Machine-learning estimates, not calculations

With ML-estimated r2SCAN+rVV10, we obtain for Fm-3m PtIn2(111) on I4/mmm La2O2Te(103) (remark: this method failed a lab check: work of separation) a work per unit area to separate the interface into two free surfaces of 0.9 J/m^2.

Calculations on Fddd TiSi2(111) on Fd-3m LaPt2(111) with ML-estimated r2SCAN+rVV10 yield a work per unit area to separate the interface into two free surfaces of 2.9 J/m^2.

Calculations on the ZrTe(10-11) [P-6m2]/InSe(0001) [P-6m2] interface with ML-estimated r2SCAN+rVV10 (remark: this method failed a lab check: work of separation) yield a work per unit area to separate the interface into two free surfaces of 1.2 J/m^2.

With ML-estimated r2SCAN+rVV10, we obtain for the Ni2Ge(001) [Pnma]/Ti5Te4(100) [I4/m] interface a work per unit area to separate the interface into two free surfaces of 1.5 J/m^2.

Calculations on the Pd(111)/MoSi2(101) interface with ML-estimated r2SCAN+rVV10 (remark: this method has passed no lab check, and failed one on pairs that react) yield a reversible work per unit area to separate the interface into two free surfaces of 4.4 J/m^2.

Calculations on the HfMo2(110) [Fd-3m]/Sc2S3(001) [Fddd] interface with ML-estimated r2SCAN+rVV10 (remark: this method failed a lab check: work of separation) yield a work per unit area to separate the interface into two free surfaces of 2.1 J/m^2.

With ML-estimated r2SCAN+rVV10, we obtain for the Ir(111) [Fm-3m]/BaNiO3(11-20) [P63/mmc] interface (remark: this method failed a lab check: work of separation) a work per unit area to separate the interface into two free surfaces of 1.9 J/m^2.

With ML-estimated r2SCAN+rVV10, we obtain for the NiSi(011) [Pnma]/SrTl(100) [Pm-3m] interface a work per unit area to separate the interface into two free surfaces of 2.2 J/m^2.

With ML-estimated r2SCAN+rVV10, we obtain for the Ar(111) [Fm-3m]/Sr2TiO4(110) [I4/mmm] interface a work per unit area to separate the interface into two free surfaces of 0.1 J/m^2.

Calculations on the C(100) [Fd-3m]/ScAlO3(001) [Pnma] interface with ML-estimated r2SCAN+rVV10 yield a work per unit area to separate the interface into two free surfaces of 2.6 J/m^2.

With ML-estimated r2SCAN+rVV10, we obtain for the Co2AlSi2(01-11) [P-3m1]/Nb2O5(100) [C2/c] interface (remark: this method failed a lab check: work of separation) a work per unit area to separate the interface into two free surfaces of 1.3 J/m^2.

Calculations on the NbGa3(112) [I4/mmm]/ScB12(110) [Fm-3m] interface with ML-estimated r2SCAN+rVV10 yield a work per unit area to separate the interface into two free surfaces of 3.1 J/m^2.

With ML-estimated r2SCAN+rVV10, we obtain for the Sr2Ru3O10(100) [C2/m]/TaIr3(110) [Pm-3m] interface a work per unit area to separate the interface into two free surfaces of 3.4 J/m^2.

Calculations on the PdTe(10-11) [P63/mmc]/Na2S(111) [Fm-3m] interface with ML-estimated r2SCAN+rVV10 (remark: this method failed a lab check: work of separation) yield a work per unit area to separate the interface into two free surfaces of 0.5 J/m^2.

With ML-estimated r2SCAN+rVV10, we obtain for the MnPt(001) [P4/mmm]/YB2(11-20) [P6/mmm] interface a work per unit area to separate the interface into two free surfaces of 3.2 J/m^2.

Calculations on the BaMg2Bi2(10-11) [P-3m1]/Ca3PN(100) [Pm-3m] interface with ML-estimated r2SCAN+rVV10 yield a work per unit area to separate the interface into two free surfaces of 1.1 J/m^2.